Estimates, from a fitted model

For each compound: ML-estimated volume per atom [Å^3]; ML-estimated temperature of fusion [K]
Si$_2$Rh | 14.69 1600
Ca$_2$MgIr$_3$ | 19.04 1600
Sm$_2$Zn$_5$Ge | 19.29 1400
In$_{0.0762}$Mg$_{0.215}$Fe$_{0.6858}$O | 10.30 1700
Ba$_2$H$_3$SbO$_6$ | 12.95 1200
NaLa5Ti2O12 [Pbam] | 14.21 2100
Si4SnN6 | 11.60 1800
Tl2SnHgO4 | 18.13 960